| Compound | Theory | Remark | Barrier height for electrons going from the semiconductor to the insulator [eV] |
|---|---|---|---|
| interface between amorphous Ca0.9Hf0.1O1.1 and GaN | ML-r²SCAN with hybrid band edges | a learned potential made the glass; this method failed a lab check | 1.15 |
| interface between amorphous Zr0.9Be0.1Te1.9 and 4H-SiC | ML-r²SCAN with hybrid band edges | a learned potential made the glass; this method failed a lab check | 0.35 |
| interface between amorphous Al0.7La0.3O1.5 and InGaP2 | ML-r²SCAN with hybrid band edges | a learned potential made the glass; this method failed a lab check | 2.24 |
| interface between amorphous Tm0.9Ga0.1O1.5 and GaAs | ML-r²SCAN with hybrid band edges | a learned potential made the glass; this method failed a lab check; 4f levels left out | 1.73 |